tetragonal CaKRbF4 [I4mm] by ML-r²SCAN → hole mass 7 m_e
trigonal TiLiFrCl6 [P-31c] by ML-r2SCAN+rVV10 → hole mass 7 m_e
monoclinic AlKP4O12 [C2/m] by ML-r²SCAN → hole mass 7 m_e
KCdCl3 [Pnma] by ML-r2SCAN+rVV10 → hole mass 4 m_e
triclinic Pt4Na8O11 [P1] by ML-r2SCAN+U → hole mass 8 m_e
tetragonal Ac12Ga2Mn3S24 [I-4m2] by ML-r²SCAN → hole mass 6 m_e
C16H12BrSO2 [P-1] by ML-r2SCAN+rVV10 → hole mass 7 m_e
tetragonal Ru2MoBa3F18 [P4/nmm] by ML-r2SCAN+U → hole mass 33 m_e
triclinic Cd3Al2O6 [P-1] by ML-r²SCAN → hole mass 3.2 m_e
monoclinic PtPb2F8 [C2/m] by ML-r²SCAN → hole mass 4 m_e
rhombohedral TiZnO3 [R3c] by ML-r²SCAN → hole mass 2.2 m_e
Na2Sr9LiSb3O18 [P-1] by ML-r²SCAN → hole mass 7 m_e
monoclinic PdAg2AmBr6 [Cc] by ML-r2SCAN+rVV10 → hole mass 4 m_e
monoclinic PaNaK2O4 [P2/m] by ML-r²SCAN → hole mass 3.2 m_e
monoclinic Ca5Ba5O13F [Cc] by ML-r2SCAN+U → hole mass 8 m_e
rhombohedral Bi3PbMg5Li3 [R3m] by ML-r²SCAN → hole mass 0.32 m_e
monoclinic V4ScF12 [C2/c] by ML-r2SCAN+U → hole mass 13 m_e
WMoSi2P6 [P-3m1] by ML-r²SCAN → hole mass 0.9 m_e
orthorhombic NiK4PdP2 [P21212] by ML-r2SCAN+rVV10 → hole mass 3.2 m_e
RbSm2CuS4 [Cmcm] by ML-r2SCAN+rVV10 → hole mass 1.2 m_e
orthorhombic NbTl3S4 [Fdd2] by ML-r2SCAN+rVV10 → hole mass 1.1 m_e
CsYO2 [R-3m] by ML-r²SCAN → hole mass 2.0 m_e
rhombohedral Sr4N2HI [R-3m] by ML-r²SCAN → hole mass 15 m_e
cubic HgTlKGeBr6 [F-43m] by ML-r2SCAN+rVV10 → hole mass 0.28 m_e